Estimates from a network trained on simulations for known or invented materials (not simulated directly).

When Fm-3m HfN(100) on Fm-3m CaTe(100) is calculated with ML-r2SCAN+rVV10 with HSE06 band edges (remark: this method failed a lab check), the p-type SBH is 1.94 eV.
When the cubic Fe$_{3}$Si(110)/tetragonal HgCdTe$_{2}$(100) [zincblende (110)] interface is calculated with ML-r2SCAN+rVV10 with HSE06 band edges (remark: this method failed a lab check), the p-type SBH is 1.00 eV.
When the monoclinic Nb$_{2}$Se(001)/tetragonal BaO$_{2}$(001) interface is calculated with ML-r2SCAN+rVV10 with HSE06 band edges (remark: this method failed a lab check), the p-type SBH is 1.84 eV.
When the cubic TiRu(110)/rhombohedral MgCN$_{2}$(11$\bar{2}$0) interface is calculated with ML-r2SCAN+rVV10 with HSE06 band edges (remark: this method failed a lab check), the p-type SBH is 3.19 eV.